Approximate values from a learned model for known or invented materials

Q: What does ML-r²SCAN+rVV10 with HSE06 band edges give for the anti-K2NiF4-type Ca4P2O(001)/tetragonal SnO2(110) heterojunction, coincidence cell 2?
A: The valence-band edge of Ca4P2O above that of SnO2 is 3.0 eV.

Q: What does ML-r²SCAN+rVV10 with HSE06 band edges give for the sillenite-type Bi12SiO20(100)/orthorhombic LiC(011) heterojunction?
A: The valence-band edge of Bi12SiO20 above that of LiC is 0.3 eV.

Q: What does ML-r²SCAN+rVV10 with HSE06 band edges give for the chalcopyrite MgGeP2(101)/rhombohedral CsICl2(01-12) heterojunction?
A: The valence-band edge of MgGeP2 above that of CsICl2 is 0.8 eV.

Task: estimate the ML-r²SCAN+rVV10 with HSE06 band edges result for the cubic NaCl(100)/orthorhombic Ag2SeO4(011) heterojunction.
Answer: valence-band edge of NaCl above that of Ag2SeO4 -1.2 eV

Q: What does ML-r²SCAN+rVV10 with HSE06 band edges give for the orthorhombic FeSe2(010)/cubic Cu3NbS4(110) heterojunction, coincidence cell 2?
A: The valence-band edge of FeSe2 above that of Cu3NbS4 is 0.5 eV.

Q: What does ML-r²SCAN+rVV10 with HSE06 band edges give for F-43m GaAs(110) on P3121 BaZnO2(01-12)?
A: The valence-band edge of GaAs above that of BaZnO2 is 2.2 eV.

Q: What does ML-r²SCAN+rVV10 with HSE06 band edges give for the vacancy-ordered double perovskite Cs2ZrCl6(110)/InSe(0001) [P63/mmc] heterojunction?
A: The valence-band edge of Cs2ZrCl6 above that of InSe is -2.6 eV.

Q: What does ML-r²SCAN+rVV10 with HSE06 band edges give for C2/m BiS2(10-1) on P-4m2 AlInP2(112) [zincblende (110)]?
A: The valence-band edge of BiS2 above that of AlInP2 is -0.1 eV.

Task: estimate the ML-r²SCAN+rVV10 with HSE06 band edges result for the tetragonal InGaAs2(001) [zincblende (100)]/hexagonal ScAl3C3(0001) heterojunction.
Answer: valence-band edge of InGaAs2 above that of ScAl3C3 -0.2 eV

Task: estimate the ML-r²SCAN+rVV10 with HSE06 band edges result for the NaCl-type KI(100)/cubic BeSe(111)A heterojunction, coincidence cell 2.
Answer: valence-band edge of KI above that of BeSe -1.3 eV

Task: estimate the ML-r²SCAN+rVV10 with HSE06 band edges result for the orthorhombic BaSiN2(010)/rhombohedral RbHoSe2(10-14) heterojunction (remark: 4f levels left out).
Answer: valence-band edge of BaSiN2 above that of RbHoSe2 1.4 eV

Task: estimate the ML-r²SCAN+rVV10 with HSE06 band edges result for the cubic BeSe(110)/rhombohedral ZnPtF6(01-12) heterojunction.
Answer: valence-band edge of BeSe above that of ZnPtF6 2.7 eV

Q: What does ML-r²SCAN+rVV10 with HSE06 band edges give for the monoclinic XeF4(10-2)/cubic ZnGa2O4(110) heterojunction?
A: The valence-band edge of XeF4 above that of ZnGa2O4 is -0.6 eV.

Q: What does ML-r²SCAN+rVV10 with HSE06 band edges give for the monoclinic LuTaO4(010)/tetragonal CuGaSe2(110) heterojunction?
A: The valence-band edge of LuTaO4 above that of CuGaSe2 is -3.6 eV.

Q: What does ML-r²SCAN+rVV10 with HSE06 band edges give for Pnma BaSi2O5(100) on R-3c Al2O3(0001)?
A: The valence-band edge of BaSi2O5 above that of Al2O3 is -0.7 eV.

Task: estimate the ML-r²SCAN+rVV10 with HSE06 band edges result for the tetragonal AlInAs2(001) [zincblende (100)]/orthorhombic In4Te3(010) heterojunction.
Answer: valence-band edge of AlInAs2 above that of In4Te3 -0.4 eV

Q: What does ML-r²SCAN+rVV10 with HSE06 band edges give for the rhombohedral InF3(0001)/monoclinic Cu2GeS3(010) heterojunction?
A: The valence-band edge of InF3 above that of Cu2GeS3 is -4.9 eV.

Q: What does ML-r²SCAN+rVV10 with HSE06 band edges give for Pnma PbCl2(001) on R-3m NaInSe2(11-20)?
A: The valence-band edge of PbCl2 above that of NaInSe2 is -1.5 eV.

Task: estimate the ML-r²SCAN+rVV10 with HSE06 band edges result for the cubic IrP3(110)/C54 RuAl2(101) heterojunction.
Answer: valence-band edge of IrP3 above that of RuAl2 0.1 eV

Task: estimate the ML-r²SCAN+rVV10 with HSE06 band edges result for the t-ZrO2(101)/tetragonal CuGaS2(101) heterojunction.
Answer: valence-band edge of ZrO2 above that of CuGaS2 -3.1 eV

Q: What does ML-r²SCAN+rVV10 with HSE06 band edges give for the eulytine-type Bi4Ge3O12(110)/cubic MgSe(100) heterojunction?
A: The valence-band edge of Bi4Ge3O12 above that of MgSe is -1.8 eV.

Task: estimate the ML-r²SCAN+rVV10 with HSE06 band edges result for the cubic GaN(110)/rhombohedral Bi2Te2Se(0001) heterojunction.
Answer: valence-band edge of GaN above that of Bi2Te2Se -0.7 eV

Task: estimate the ML-r²SCAN+rVV10 with HSE06 band edges result for the hexagonal ZnO(0001)A/cubic Si(110) heterojunction, coincidence cell 3.
Answer: valence-band edge of ZnO above that of Si -1.6 eV

Q: What does ML-r²SCAN+rVV10 with HSE06 band edges give for P21/c Bi2O3(010) on R-3m CuAlO2(01-12), fit 2?
A: The valence-band edge of Bi2O3 above that of CuAlO2 is -0.7 eV.